These calculated values have been blurred a little, so none is exact

* monoclinic hafnium(IV) oxide, defect pair of a scandium dopant on a hafnium site and a sulfur dopant on an oxygen site: approximate HSE (remark: a level of S_O–Sc_Hf may be missing) E(+/3+) - E_VBM 1.56 eV
* wurtzite aluminium nitride (P6_3mc, no. 186), defect pair of a vacancy on the aluminum sublattice and a zirconium dopant on an aluminum site: approximate HSE (remark: at or just beyond a band edge in HSE06) E(3-/2-) - E_VBM 5.83 eV